Surrogate-model predictions

| Compound | Symmetry | System | Functional | Remark | Result |
|---|---|---|---|---|---|
| bixbyite Y2O3 | - | C in place of one O atom next to F replacing an O atom | surrogate HSE06 | shallow levels aren't counted | transition level below conduction band (0/-1) 2.34 eV |
| tetragonal GeO2 | - | Zr replacing a Ge atom beside Mo replacing a Ge atom | ML-predicted HSE06 | shallow levels aren't counted | E_C − ε(+1/0) 0.8 eV |
| monoclinic ZrO2 | P21/c | Cu_Zr-In_Zr pair | estimated HSE06 | shallow levels aren't counted | E_C − ε(+1/0) 4.76 eV |
| MgO | Fm-3m | first-neighbour pair formed by substitutional Li on the Mg site and In at a site normally held by Mg | ML-HSE06 | shallow levels aren't counted | transition level below conduction band (0/-1) 0.04 eV |
| β-Ga2O3 | C2/m | nearest-neighbor pair of a Ga_i interstitial and a Cu_i interstitial | ML-HSE06 | shallow levels aren't counted | transition level below conduction band (+4/+2) 1.47 eV |
| monoclinic HfO2 | - | complex of Mo at a Hf site and substitutional Ta on the Hf sublattice | ML-predicted HSE06 | shallow levels aren't counted | transition level below conduction band (0/-1) 1.04 eV |
| zinc-blende SiGe | - | N replacing a Si atom paired with a H interstitial, an ordered alloy | ML-estimated HSE06 | shallow levels aren't counted | CBM-referenced depth of ε(0/-1) 0.06 eV |
| hexagonal La2O3 | P-3m1 | Be_La substitution paired with C substituting for O | estimated HSE06 | shallow levels aren't counted | +5/+3 thermodynamic level below the CBM 2.84 eV |
| wurtzite GaN | - | interstitial C next to interstitial Li | ML-predicted HSE06 | shallow levels aren't counted | transition level below conduction band (+2/+1) 1.98 eV |
| rhombohedral perovskite LaAlO3 | - | nearest-neighbour pair of As substituting for O and substitutional Ba on the Al site | ML-estimated HSE06 | shallow levels aren't counted | transition level below conduction band (+6/+4) 4.33 eV |
| 4H-SiC | - | C_Si substitution beside a Br atom occupying a Si site | ML-HSE06 | shallow levels aren't counted | energy of the +2/+1 transition below the conduction band bottom 2.04 eV |
| fluorite CaF2 | - | nearest-neighbor pair of an extra, interstitial Ni atom and a vacancy on the F site | ML-HSE06 | shallow levels aren't counted | charge transition level (+1/0) below the conduction band minimum 1.91 eV |
| tetragonal SrTiO3 | I4/mcm | Sc at a site normally held by Ti and Fe on the Sr sublattice side by side | estimated HSE06 | shallow levels aren't counted | ε(-1/-2) measured down from the conduction band edge 0.37 eV |
| hafnon, HfSiO4 | - | single Si atom replacing O in the first coordination shell of the Fe_Si substitutional defect | surrogate HSE06 | shallow levels aren't counted | transition level below conduction band (+3/+2) 4.5 eV |
| InGaZnO4 | P2/m | F_i interstitial beside P on the O site, an ordered alloy | estimated HSE06 | shallow levels aren't counted | transition level below conduction band (+2/0) 1.14 eV |
| zinc-blende GaAs | - | first-neighbour pair formed by a vacancy left by a missing Ga atom and the La_Ga substitutional defect | surrogate HSE06 | shallow levels aren't counted | transition level below conduction band (-2/-3) 0.6 eV |
| bulk hexagonal BN | - | complex of Y substituting for B and a vacancy left by a missing B atom at nearest-neighbour separation | ML-estimated HSE06 | shallow levels aren't counted | E_C − ε(-2/-3) 0.45 eV |
| ceria (CeO2) | Fm-3m | Zr_Ce-N_i pair | estimated HSE06 | shallow levels aren't counted | energy of the +1/0 transition below the conduction band bottom 1.29 eV |
| diamond cubic Si | - | Mn interstitial beside a V_Si vacancy | ML-HSE06 | shallow levels aren't counted | transition level below conduction band (+1/0) 0.78 eV |
| α-Al2O3 | - | 1NN complex of Sn on the Al sublattice with Cu substituting for Al | ML-predicted HSE06 | shallow levels aren't counted | distance of the +1/0 level below the conduction band 7.03 eV |
| diamond | - | first-neighbour pair formed by the F interstitial and Sn occupying one C site | estimated HSE06 | shallow levels aren't counted | distance of the 0/-1 level below the conduction band 4.3 eV |
| bixbyite In2O3 | Ia-3 | Mg atom occupying an In site paired with interstitial N | surrogate HSE06 | shallow levels aren't counted | energy of the +1/0 transition below the conduction band bottom 0.7 eV |
| bulk 2H-MoS2 | - | one Ba atom in place of a host Mo atom with one P atom in place of a host S atom as its nearest neighbour | ML-predicted HSE06 | shallow levels aren't counted | 0/-1 thermodynamic level below the CBM 1 eV |
| sinoite (Si2N2O) | - | Mg at a Si site paired with O substituting for N | ML-HSE06 | shallow levels aren't counted | charge transition level (+1/0) below the conduction band minimum 6.02 eV |
| cubic InP | F-43m | substitutional Ag on the In site adjacent to substitutional Na on the In site | ML-estimated HSE06 | shallow levels aren't counted | E_C − ε(-1/-2) 0.82 eV |
| wurtzite AlN | P63mc | complex of a single S atom replacing N and a single Ta atom replacing Al at nearest-neighbour separation | estimated HSE06 | shallow levels aren't counted | CBM-referenced depth of ε(+2/+1) 2.19 eV |
| alpha-quartz SiO2 | - | defect pair of a vanadium interstitial defect and Si-site P | ML-DFT-HSE06 | shallow levels aren't counted | E_CBM - E(2+/1+) 4.5 eV |
| anatase TiO2 | - | complex of Ta at a Ti site and a Cu interstitial | estimated HSE06 | shallow levels aren't counted | E_C − ε(+3/+2) 1.73 eV |
| HfZrO4 | Pc | Ag atom occupying a Zr site paired with a La atom occupying a Zr site, an ordered alloy | estimated HSE06 | shallow levels aren't counted | -1/-2 level below the conduction band minimum 4.37 eV |
| tungstenite (WS2) | P63/mmc | complex of a Be_W substitution and Sr at a W site | surrogate HSE06 | shallow levels aren't counted | transition level below conduction band (-1/-2) 0.7 eV |